Calculated results with some random noise added

monoclinic HfO<sub>2</sub>, Sr substituting for Hf paired with F substituting for O by approximate DFT-HSE06 (remark: the host may rearrange around F_O–Sr_Hf(+1); the host may rearrange around Sr_Hf(0)) -> E<sub>b</sub> (F<sub>O</sub><sup>+1</sup> + Sr<sub>Hf</sub><sup>0</sup> → (F<sub>O</sub>–Sr<sub>Hf</sub>)<sup>+1</sup>, positive if bound) 0.52 eV
alpha-Al<sub>2</sub>O<sub>3</sub>, Ca substituting for Al paired with C substituting for Al by approximate DFT-HSE06 -> E<sub>b</sub> (C<sub>Al</sub><sup>0</sup> + Ca<sub>Al</sub><sup>-1</sup> → (C<sub>Al</sub>–Ca<sub>Al</sub>)<sup>-1</sup>, positive if bound) 0.35 eV
GaN, missing Ga atom paired with Si substituting for Ga by approximate DFT-HSE06 -> E<sub>b</sub> (Si<sub>Ga</sub><sup>+1</sup> + v<sub>Ga</sub><sup>0</sup> → (Si<sub>Ga</sub>–v<sub>Ga</sub>)<sup>+1</sup>, positive if bound) 0.45 eV
HfZrO4 [Pc], Al on Hf's site next to La on Hf's site, an ordered alloy by approximate DFT-HSE06 -> E<sub>b</sub> (Fermi energy at the conduction band edge, positive if bound) 0.39 eV
4H-SiC, H interstitial paired with Ge substituting for Si by approximate DFT-HSE06 -> E<sub>b</sub> (Ge<sub>Si</sub><sup>0</sup> + H<sub>i</sub><sup>+1</sup> → (Ge<sub>Si</sub>–H<sub>i</sub>)<sup>+1</sup>, positive if bound) 0.19 eV
monoclinic ZrO<sub>2</sub>, H interstitial paired with Sr substituting for Zr by approximate DFT-HSE06 (remark: the host may rearrange around Sr_Zr(0)) -> E<sub>b</sub> (neutral pair from neutral constituents, positive if bound) 3.87 eV